Estimates for ideal, clean interfaces

| Formula | Theory | Remark | Interfacial work of separation [J/m2] |
|---|---|---|---|
| film of tetragonal Hf$_{3}$Si$_{2}$(100) on orthorhombic W$_{2}$C(101) | estimated r2SCAN+rVV10 | - | 4.72 |
| I4/mmm ZrAl3(001) on I4/mcm CuAl2(110) | estimated r2SCAN+rVV10 | - | 2.47 |
| film of hexagonal Ta$_{4}$AlC$_{3}$(0001) on C15 MgCu$_{2}$(100) | estimated r2SCAN+rVV10 | - | 3.53 |
| Fm-3m Pd(110) on I-42d ZnGeP2(101) | estimated r2SCAN+rVV10 | this method failed a lab check: work of separation | 3.18 |
| film of trigonal MgI$_{2}$(0001) on InSe(0001) [P$\bar{6}$m2] | estimated r2SCAN+rVV10 | - | 0.23 |
| film of cubic Ca$_{3}$BiN(110) on cubic ZrOS(110) | estimated r2SCAN+rVV10 | - | 1.41 |
| Pm-3m TbZn(110) on I4/mcm Ta2Ni(101) | estimated r2SCAN+rVV10 | - | 3.42 |
| Pm-3m CoAl(110) on P63/mmc Co(10-10) | estimated r2SCAN+rVV10 | - | 4.13 |
| film of CrB-type TaB(001) on cubic DyH$_{2}$(111) | estimated r2SCAN+rVV10 | - | 2.68 |
| Na(110) bonded to N-terminated tungsten carbide-type TaN(10$\bar{1}$2) | estimated r2SCAN+rVV10 | this method has passed no lab check, and failed one on pairs that react | 1.36 |
| film of cubic TmMg(110) on tetragonal Pt$_{3}$Ge(211) | estimated r2SCAN+rVV10 | - | 4.17 |
| film of tetragonal ZrH$_{2}$(101) on orthorhombic Zr$_{3}$AlN(021) | estimated r2SCAN+rVV10 | - | 2.87 |
| TiAl(101) on V2O5(001) (shcherbinaite structure) | estimated r2SCAN+rVV10 | this method failed a lab check: a work of adhesion's change between two substrates | 3.06 |
| film of WC-type ZrTe(10$\bar{1}$0) on C15 YPt$_{2}$(100) | estimated r2SCAN+rVV10 | - | 1.52 |
| film of cubic Mo$_{3}$Si(100) on orthorhombic Sr$_{2}$SnS$_{4}$(010) | estimated r2SCAN+rVV10 | this method failed a lab check: work of separation | 1.67 |
| film of AlB2-type ThNi$_{2}$(0001) on orthorhombic MgTe$_{2}$O$_{5}$(010) | estimated r2SCAN+rVV10 | this method failed a lab check: work of separation | 4.57 |
| film of orthorhombic PtGe$_{2}$(010) on fcc Ag(110) | estimated r2SCAN+rVV10 | - | 1.76 |
| film of aragonite-type NdBO$_{3}$(100) on orthorhombic AlGaN$_{2}$(100) [wurtzite (11-20)] | estimated r2SCAN+rVV10 | - | 1.82 |
| film of monoclinic Ni$_{3}$Sn$_{4}$(20$\bar{1}$) on monoclinic CuNbO$_{3}$(110) | estimated r2SCAN+rVV10 | this method failed a lab check: work of separation | 0.78 |
| P6/mmm BaAg5(11-21) on P63/mmc Zr(0001) | estimated r2SCAN+rVV10 | - | 2.38 |
| film of orthorhombic HfSi(110) on C15 ZrW$_{2}$(110) | estimated r2SCAN+rVV10 | - | 4.78 |
| film of orthorhombic HfSi(001) on orthorhombic ThS$_{2}$(001) | estimated r2SCAN+rVV10 | this method failed a lab check: work of separation | 1.33 |
| Fm-3m MgS(100) on Pm-3m TlCl(110) | estimated r2SCAN+rVV10 | - | 0.53 |
| film of rhombohedral RbSmSe$_{2}$(0001) on hexagonal BeO(10$\bar{1}$0) | estimated r2SCAN+rVV10 | - | 0.26 |